At the ML-HSE06 + spin-orbit coupling level, the In<sub>0.125</sub>Ga<sub>0.875</sub>As<sub>0.6875</sub>Sb<sub>0.3125</sub>/Al<sub>0.75</sub>Ga<sub>0.25</sub>As<sub>0.75</sub>Sb<sub>0.25</sub> heterojunction, coherently strained to (001)-oriented Ge shows an estimated energy gap of In<sub>0.125</sub>Ga<sub>0.875</sub>As<sub>0.6875</sub>Sb<sub>0.3125</sub> of 0.7 eV.
At the ML-HSE06 + spin-orbit coupling level, In0.25Ga0.75As/Hg0.0625Mg0.9375S on GaSb(001) shows an estimated energy gap of In<sub>0.25</sub>Ga<sub>0.75</sub>As of 0.27 eV.
At the ML-HSE06 + spin-orbit coupling level, InAs0.875Sb0.125/In0.5Al0.0625Ga0.4375As on AlAs(001) shows an estimated energy gap of InAs<sub>0.875</sub>Sb<sub>0.125</sub> of 0.18 eV.
According to ML-HSE06 + spin-orbit coupling, the Hg<sub>0.3125</sub>Zn<sub>0.4375</sub>Cd<sub>0.25</sub>S/AlAs<sub>1−x</sub>P<sub>x</sub> (x = 0.6875) heterojunction, coherently strained to (110)-oriented GaAs has an estimated energy gap of Hg<sub>0.3125</sub>Zn<sub>0.4375</sub>Cd<sub>0.25</sub>S of 1.8 eV.
At the ML-HSE06 + spin-orbit coupling level, the GaAs<sub>1−x</sub>P<sub>x</sub> (x = 0.125)/AlP heterojunction, coherently strained to (001)-oriented GaAs shows an estimated energy gap of GaAs<sub>0.875</sub>P<sub>0.125</sub> of 1.4 eV.
According to ML-HSE06 + spin-orbit coupling, the InP/In<sub>x</sub>Ga<sub>1−x</sub>As (x = 0.9375) heterojunction, coherently strained to (001)-oriented AlAs<sub>0.5</sub>Sb<sub>0.5</sub> has an estimated energy gap of InP of 1.3 eV.
According to ML-HSE06 + spin-orbit coupling, the In<sub>x</sub>Ga<sub>1−x</sub>Sb (x = 0.5)/In<sub>0.5625</sub>Ga<sub>0.4375</sub>As<sub>0.5625</sub>P<sub>0.4375</sub> heterojunction, coherently strained to (001)-oriented In<sub>0.9375</sub>Al<sub>0.0625</sub>As has an estimated energy gap of In<sub>0.5</sub>Ga<sub>0.5</sub>Sb of 0.32 eV.
According to ML-HSE06 + spin-orbit coupling, the InAs/In<sub>0.4375</sub>Al<sub>0.5625</sub>As<sub>0.75</sub>Sb<sub>0.25</sub> heterojunction, coherently strained to (110)-oriented InAs has an estimated energy gap of InAs of 0.29 eV.
According to ML-HSE06 + spin-orbit coupling, In0.375Al0.25Ga0.375P/In0.125Al0.3125Ga0.5625As0.625P0.375 on GaAs(001) has an estimated energy gap of In<sub>0.375</sub>Al<sub>0.25</sub>Ga<sub>0.375</sub>P of 2.1 eV.
At the ML-HSE06 + spin-orbit coupling level, Hg0.5Mg0.5Te/Cd0.3125Mg0.6875Se on InSb(110) shows an estimated energy gap of Hg<sub>0.5</sub>Mg<sub>0.5</sub>Te of 1.1 eV.
At the ML-HSE06 + spin-orbit coupling level, In0.0625Al0.75Ga0.1875As/InP on InP(001) shows an estimated energy gap of In<sub>0.0625</sub>Al<sub>0.75</sub>Ga<sub>0.1875</sub>As of 1.6 eV.
According to ML-HSE06 + spin-orbit coupling, the Al<sub>x</sub>Ga<sub>1−x</sub>As (x = 0.375)/In<sub>0.25</sub>Al<sub>0.75</sub>As<sub>0.25</sub>P<sub>0.75</sub> heterojunction, coherently strained to (001)-oriented InP has an estimated energy gap of Al<sub>0.375</sub>Ga<sub>0.625</sub>As of 1.2 eV.
At the ML-HSE06 + spin-orbit coupling level, In0.875Ga0.125P/In0.5Al0.5As on InP(110) shows an estimated energy gap of In<sub>0.875</sub>Ga<sub>0.125</sub>P of 1.3 eV.
At the ML-HSE06 + spin-orbit coupling level, the Mg<sub>0.375</sub>Cd<sub>0.1875</sub>Zn<sub>0.4375</sub>O/Mg<sub>0.125</sub>Cd<sub>0.125</sub>Zn<sub>0.75</sub>O heterojunction, coherently strained to (0001)-oriented In<sub>0.0625</sub>Al<sub>0.6875</sub>Ga<sub>0.25</sub>N shows an estimated energy gap of Mg<sub>0.375</sub>Cd<sub>0.1875</sub>Zn<sub>0.4375</sub>O of 2.7 eV.
According to ML-HSE06 + spin-orbit coupling, the In<sub>x</sub>Ga<sub>1−x</sub>P (x = 0.125)/In<sub>x</sub>Al<sub>1−x</sub>P (x = 0.0625) heterojunction, coherently strained to (110)-oriented GaP has an estimated energy gap of In<sub>0.125</sub>Ga<sub>0.875</sub>P of 2.0 eV.
According to ML-HSE06 + spin-orbit coupling, In0.125Al0.875As/ZnS0.25Te0.75 on InP(001) has an estimated energy gap of In<sub>0.125</sub>Al<sub>0.875</sub>As of 1.7 eV.
According to ML-HSE06 + spin-orbit coupling, the In<sub>0.1875</sub>Al<sub>0.125</sub>Ga<sub>0.6875</sub>Sb/In<sub>x</sub>Al<sub>1−x</sub>Sb (x = 0.1875) heterojunction, coherently strained to (001)-oriented GaSb has an estimated energy gap of In<sub>0.1875</sub>Al<sub>0.125</sub>Ga<sub>0.6875</sub>Sb of 0.6 eV.
At the ML-HSE06 + spin-orbit coupling level, the In<sub>0.75</sub>Ga<sub>0.25</sub>As<sub>0.8125</sub>Sb<sub>0.1875</sub>/Zn<sub>0.5625</sub>Cd<sub>0.3125</sub>Mg<sub>0.125</sub>S<sub>0.3125</sub>Se<sub>0.6875</sub> heterojunction, coherently strained to (001)-oriented InP shows an estimated energy gap of In<sub>0.75</sub>Ga<sub>0.25</sub>As<sub>0.8125</sub>Sb<sub>0.1875</sub> of 0.23 eV.
According to ML-HSE06 + spin-orbit coupling, the In<sub>x</sub>Al<sub>1−x</sub>As (x = 0.8125)/AlSb heterojunction, coherently strained to (001)-oriented InP has an estimated energy gap of In<sub>0.8125</sub>Al<sub>0.1875</sub>As of 0.7 eV.
At the ML-HSE06 + spin-orbit coupling level, the Si<sub>1−x</sub>Ge<sub>x</sub> (x = 0.78125)/Si<sub>1−x</sub>Ge<sub>x</sub> (x = 0.5) heterojunction, coherently strained to (001)-oriented Si shows an estimated energy gap of Si<sub>0.21875</sub>Ge<sub>0.78125</sub> of 0.6 eV.
According to ML-HSE06 + spin-orbit coupling, AlAs0.5625Sb0.4375/Si0.125Ge0.875 on Ge(110) has an estimated energy gap of AlAs<sub>0.5625</sub>Sb<sub>0.4375</sub> of 1.0 eV.
According to ML-HSE06 + spin-orbit coupling, the In<sub>x</sub>Al<sub>1−x</sub>P (x = 0.3125)/AlAs<sub>1−x</sub>Sb<sub>x</sub> (x = 0.25) heterojunction, coherently strained to (110)-oriented Ge has an estimated energy gap of In<sub>0.3125</sub>Al<sub>0.6875</sub>P of 2.2 eV.
According to ML-HSE06 + spin-orbit coupling, In0.1875Al0.8125As/Zn0.875Mg0.125Se on InAs(001) has an estimated energy gap of In<sub>0.1875</sub>Al<sub>0.8125</sub>As of 1.4 eV.
According to ML-HSE06 + spin-orbit coupling, the In<sub>0.75</sub>Ga<sub>0.25</sub>As<sub>0.75</sub>P<sub>0.25</sub>/In<sub>x</sub>Al<sub>1−x</sub>P (x = 0.5) heterojunction, coherently strained to (110)-oriented AlAs<sub>0.875</sub>P<sub>0.125</sub> has an estimated energy gap of In<sub>0.75</sub>Ga<sub>0.25</sub>As<sub>0.75</sub>P<sub>0.25</sub> of 0.7 eV.